# Approximate values from a learned model for possibly hypothetical materials

- Ba₆PN in C2/m, #12: ML-r²SCAN+rVV10 Drude plasma frequency 1.36 eV